| Crystal | Space group | System | Method | Remark | Result |
|---|---|---|---|---|---|
| orthorhombic Sr3TiSi3O11 | Pbca, no. 61 | - | ML-r2SCAN | - | total (electronic + ionic) dielectric constant 11 |
| trigonal LaZrSbO6 | P312, no. 149 | - | ML-HSE06 | - | predicted bandgap 5.2 eV |
| InAs/In0.4375Al0.5625As0.1875Sb0.8125 heterojunction on a (001) InAs substrate | - | - | ML-HSE06 with spin–orbit coupling | this method failed a lab check | valence band offset (first layer relative to the second layer) -0.4 eV |
| tetragonal LaMg4Ni2 | I4/mmm, no. 139 | - | ML-r2SCAN | - | plasma frequency ωp 3.9 eV |
| monoclinic C12H9Br2O4P | Pc, no. 7 | - | ML-r2SCAN+rVV10 | - | effective hole mass 7 m_e |
| SrZnAl2S5 | Pc | - | ML-GW (G0W0@r2SCAN) | - | predicted bandgap 4.9 eV |
| orthorhombic CsOH | Pnma, no. 62 | substitutional K on the Cs site | ML-r2SCAN with HSE06 band edges | further charges may be stable | acceptor ionization energy (0/1-) 5.5 eV |
| bcc Cr | - | dilute limit of La doping | ML-r2SCAN | - | ΔH_sol (elemental solute reference) 4.8 eV |
| amorphous Hf0.72Al0.21Nb0.07O1.93 | - | - | ML-r2SCAN+rVV10 | a learned potential made the glass | formation energy relative to the pure elements -3.6 eV per atom |
| monolayer WS2 on Ag(100) | - | - | ML-r2SCAN+rVV10 | - | unrelaxed separation energy per unit area 0.7 J/m² |
| Zn3ZrS5 | P3m1 | - | ML-r2SCAN+rVV10 | - | bulk modulus 63 GPa |
| (0001)-oriented rhombohedral Ca8Zr3InRh3O20 surface | R3m, no. 160 | from the bulk band edges | ML-HSE06 | - | IP 4.9 eV |
| Ca3Ir electrode on ZrO2, with 7 interfacial O atoms per nm² | - | - | ML-r2SCAN | a learned potential made the glass; this method failed a lab check | Φm,eff 3.6 eV |
| CaTa6O16 | Pm | - | ML-r2SCAN | without LO-TO splitting | ω_max(Γ) 952 cm⁻¹ |
| monoclinic Li(N2H4)(BH4) | Cc, no. 9 | - | ML-r2SCAN+rVV10 | - | bulk modulus 15 GPa |
| amorphous Si0.54W0.36La0.1O2.31 | - | - | ML-r2SCAN+rVV10 | a learned potential made the glass | density 4.0 g/cc |